Estimates, from a fitted model

Table. ML-estimated compression modulus [GPa].
neodymium praseodymium molybdenum oxide NdPrMo4O15 (P-1), 64
MnSi2 (manganese disilicide), 150
Al3C (I4/mmm), 110
cobalt bismuth fluoride CoBiF6, 18
cobalt iridium oxide Co0.01Ir0.99O2 (P42/mnm), 300
terbium telluride TbTe2, 64
chromium strontium sulfide CrSrS4, 42
gallium silicide Ga0.1Si0.9, 90
CoSbSe3 (R-3), 41
calcium scandium palladium oxide Ca2Sc2Pd2O9, 150
Re3Te, 140
EuB0.48Pd0.9Pt2.1, 150
GeP2 (germanium diphosphide), 42
sodium platinum oxide Na6Pt2O7, 72
DyB2Ir2, 200
Eu0.99Ba0.01O, 110
beryllium mercury telluride Be0.1Hg0.9Te, 44
Fe3P0.13S0.87, 140
GeSb2Zn (I-42d), 57
sodium titanium oxide Na0.1Ti0.9O2, 150
intermetallic Sm0.8Nd0.2Bi, 59
intermetallic SrRu4Sn12 (Im-3), 100
CeSi0.01B0.99Pd3 (Pm-3m), 140
LiNiF3, 80